# Approximate values from a learned model for materials that may not exist

amorphous Al0.63W0.33Si0.04O1.03N0.66; ML-r2SCAN+rVV10 (remark: a learned potential made the glass); mass density (ρ) 5.2 g/cc
Ir (111)/ML SnS contact; ML-r2SCAN+rVV10 with HSE06 band edges (remark: this method failed a lab check); n-type Schottky barrier height 1.0 eV
ZnTe/MgSe1−xTex (x = 0.125) heterojunction, (001) orientation, at the in-plane lattice constant of InP; ML-HSE06+SOC (remark: this method failed a lab check); CBO (MgSe0.875Te0.125 relative to ZnTe) -0.4 eV
MgZr10InAu8 (Pmm2); ML-r²SCAN; estimated band gap Eg 0.0 eV